At the ML-HSE06 hybrid DFT level, monoclinic AgLaAcLiS₂O₂ (C2/c, monoclinic) shows an electronic contribution to the dielectric constant of 5.1.

At the ML-r2SCAN and r2SCAN+rVV10 level, triclinic Na₁₀K₅H₉Br₆ (P1̄, triclinic) shows an electronic contribution to the dielectric constant of 2.6.

According to ML-HSE06 hybrid DFT, orthorhombic C₄H₅NO₂S₂ (P2₁2₁2₁, orthorhombic) has an electronic contribution to the dielectric constant of 3.0.

At the ML-r2SCAN+rVV10 and HSE06 level, KCa2CeMo6S10 (C2/c) shows an electronic contribution to the dielectric constant of 8.

According to ML-r2SCAN and r2SCAN+rVV10, cubic Cs₄SiTe₄ (P4̄3n, cubic) has an electronic contribution to the dielectric constant of 4.0.

At the ML-HSE06 hybrid DFT level, triclinic C₁₂H₁₆O₅ (P1̄, triclinic) shows an electronic contribution to the dielectric constant of 2.6.

According to ML-r2SCAN and r2SCAN+rVV10, rhombohedral ordered Sn₀.₉₃₇₅Ge₀.₀₆₂₅S₂ (R3̄m, rhombohedral) has an electronic contribution to the dielectric constant of 6.9.

According to ML-HSE06, on the structure from r2SCAN+U, triclinic C₆H₈B₂O₄ (P1̄, triclinic) has an electronic contribution to the dielectric constant of 2.7.

At the ML-HSE06 hybrid DFT level, orthorhombic Sc₂K₂Si₅O₁₄ (C222₁, orthorhombic) shows an electronic contribution to the dielectric constant of 2.6.

At the ML-HSE06 hybrid DFT level, rhombohedral ordered In₁.₈₇₅Ga₀.₁₂₅O₃ (R3̄, rhombohedral) shows an electronic contribution to the dielectric constant of 4.1.

According to ML-HSE06 hybrid DFT, triclinic ordered K₀.₅Rb₀.₅LiReH₉ (P1̄, triclinic) has an electronic contribution to the dielectric constant of 2.7.

According to ML-r2SCANh, monoclinic BaNb₂O₆ (barium metaniobate) (C2/m, monoclinic) has an electronic contribution to the dielectric constant of 3.7.

According to ML-r2SCAN meta-GGA, Rb3Te2SeCl3O6 (P21/m) has a r2SCAN electronic dielectric constant of 3.2.

At the ML-r2SCAN meta-GGA level, Sr4N2Se (Cmcm) shows an electronic contribution to the dielectric constant of 6.2.

According to ML-HSE06 hybrid DFT, tetragonal In₂TeSe₂ (I4₁md, tetragonal) has an electronic contribution to the dielectric constant of 5.8.

At the ML-HSE06 hybrid DFT level, tetragonal Hf₂PdO₄ (P4₁22, tetragonal) shows an electronic contribution to the dielectric constant of 5.5.

According to ML-r2SCANh, hexagonal GaInSe₃ (P6₁, hexagonal) has an electronic contribution to the dielectric constant of 6.4.

According to ML-r2SCAN and r2SCAN+rVV10, orthorhombic YNa₅O₄ (Imm2, orthorhombic) has an electronic contribution to the dielectric constant of 2.8.

At the ML-r2SCAN meta-GGA level, tetragonal ordered MgTe₀.₂S₀.₈ (I4/mmm, tetragonal) shows a r2SCAN electronic dielectric constant of 5.5.

According to ML-HSE06 hybrid DFT, cubic Cu₃B₇O₁₃I boracite has an electronic contribution to the dielectric constant of 3.7.

According to ML-r2SCAN meta-GGA, orthorhombic As₄Se₃O₃ (Pmc2₁, orthorhombic) has a r2SCAN electronic dielectric constant of 9.

At the ML-r2SCAN meta-GGA level, gamma-dipotassium carbonate shows an electronic contribution to the dielectric constant of 2.3.

According to ML-HSE06 hybrid DFT, FrFe2Cl7 (C2/m) has an electronic contribution to the dielectric constant of 3.1.

At the ML-PBEsol+U level, triclinic TaZn₃F₈ (P1, triclinic) shows an electronic contribution to the dielectric constant of 2.8.